AgLa3 [Immm] by ML-r²SCAN → unscreened plasma energy of the conduction electrons 3.70 eV
AuLa2Si2 [C2/m] by ML-r²SCAN → unscreened plasma energy of the conduction electrons 1.93 eV
Ru2Tm [R-3] by ML-r²SCAN → unscreened plasma energy of the conduction electrons 3.42 eV
ZrNi2Pd [C2/m] by ML-r²SCAN → unscreened plasma energy of the conduction electrons 3.01 eV